Estimates from a network trained on simulations for possibly hypothetical materials (not simulated directly):

Within ML-r²SCAN, Ni7AsRuPtRh2 in Pm is found to have a predicted band gap Eg of 0.00 eV.
Within ML-r²SCAN+U, Lu2VCrRu2O12 in I4/mmm is found to have a predicted band gap Eg of 0.04 eV.
Within ML-r²SCAN+U, SrBiVO5 in Pbca is found to have a predicted band gap Eg of 3.67 eV.
Cs3Sb2Br6Cl3 in P-3m1 was studied in ML-r²SCAN+rVV10, where its predicted band gap Eg equals 2.07 eV.